## (010)-oriented Mg₁₅PdTe₁₅ surface [Pc, no. 7]
ML-r²SCAN results
ionisation energy: 5.15 eV

## (111)-oriented Cs₂PdI₄ surface [P4/mmm, no. 123]
ML-r²SCAN+rVV10 results
ionisation energy: 5.63 eV

## (101̄)-oriented Sr₃Y₂UN₆ surface [C2/m, no. 12]
ML-r²SCAN results
ionisation energy: 2.87 eV

## (101)-oriented Na₂TiH₂F₈ surface [C2/m, no. 12]
ML-r²SCAN results
ionisation energy: 9.49 eV

## (210)-oriented PbBi₂O₄ surface [C2, no. 5]
ML-r²SCAN+rVV10 results
ionisation energy: 4.86 eV

## (010)-oriented BiZnSe₂Cl surface [Pc, no. 7]
ML-r²SCAN+rVV10 results
ionisation energy: 6.27 eV

## SrPdGeO5 [C2/c], (010) surface
ML-r²SCAN results
ionisation energy: 5.96 eV

## (201)-oriented BaIn₂O₄ surface [Pnma, no. 62]
ML-r²SCAN results
ionisation energy: 4.88 eV

## SbAs [F-43m], (311) surface
ML-r²SCAN results
ionisation energy: 4.56 eV

## FeMoO4 [Cmmm], (010) surface
ML-r²SCAN results
ionisation energy: 5.55 eV

## (010)-oriented Ca₃AlP₃ surface [P1̄, no. 2]
ML-r²SCAN+rVV10 results
ionisation energy: 3.75 eV

## (010)-oriented Ba₈La₂Ce₄Cu₂O₂₁ surface [Pnnm, no. 58]
ML-r²SCAN+U results
ionisation energy: 3.52 eV

## (130)-oriented MgNi₂O₃ surface [Immm, no. 71]
ML-r²SCAN results
ionisation energy: 4.69 eV

## CaAlGeN3 [P21], (010) surface
ML-r²SCAN results
ionisation energy: 4.59 eV

## (111̄)-oriented CuTaO₃ surface [C2/m, no. 12]
ML-r²SCAN+U+rVV10 results
ionisation energy: 5.74 eV

## (210)-oriented Cs₄CuGaTe₄ surface [P4̄2m, no. 111]
ML-r²SCAN+rVV10 results
ionisation energy: 3.18 eV